The following values are all machine-learning estimates of the named functional's results, rather than calculations or measurements. Some random noise has been added.

For reference, the ML-predicted r2SCAN meta-GGA minimum segregation energy (interface minus semiconductor interior, at the most favourable site) for a single tin atom replacing Si at the VNi₃/Si(110) interface (remark: an idealized interface) is -0.5 eV.
The ML-predicted r2SCAN meta-GGA data give the interface segregation energy (lowest-energy interface site minus semiconductor bulk site) for the H_i defect at the Ge(111) face beneath a layer of Mo₃Ge (A15) (remark: an idealized interface) as -1.10 eV.
We report the ML-predicted r2SCAN meta-GGA relaxed interfacial work of separation for Ni(111) on corundum-structured Ga₂O₃(0001) with a sheet density of 1.1e15 hydrogen atoms per cm² trapped beneath the film (remark: not checked against measurements) as about 0.9 J/m2.
The ML-predicted HSE06 hybrid DFT result for the pairing energy for neutral pair from neutral constituents (positive means attraction) of Ge on Sn's site next to interstitial Al in rutile SnO2 (P42/mnm) is 0.9 eV.
For reference, the ML-predicted HSE06 hybrid DFT neutral-pair binding energy for an adsorbed cobalt atom adjacent to the S vacancy in 1L-MoS₂ is about 2.77 eV.
With ML-predicted r2SCAN meta-GGA, the segregation energy (final minus initial energy as the dopant leaves the semiconductor interior for the best interface site) for the Ti_i defect at the plane of contact between a-Si₀.₉Ge₀.₁O₂ and Si(001) (remark: an idealized interface; a learned potential made the glass) is about -1.0 eV.
The energy of segregation (dopant at the optimal interface site minus dopant in the semiconductor) for interstitial nitrogen at the buried interface of a-La₀.₉Ga₀.₁O₁.₅-covered SiGe(001) (remark: an idealized interface; a learned potential made the glass), according to ML-predicted r2SCAN meta-GGA, is about -1.8 eV.
For the segregation energy for an extra tungsten atom between lattice sites placed at the Cu-on-Si(111) interface (remark: an idealized interface), the ML-predicted r2SCAN meta-GGA value is -1.0 eV.
Based on ML-predicted HSE06 hybrid DFT, the pairing energy (energy cost of separating the pair) for neutral pair from neutral constituents for F_{Si}–La_{Si} in zinc-blende SiGe (an ordered alloy) is estimated at about 2.9 eV.
We report the ML-predicted HSE06 hybrid DFT binding energy of the added interstitial for aluminum at an interstitial site held at the vacancy-centred Zn3V cluster in diamond cubic Si (remark: all defects neutral) as 3.53 eV.
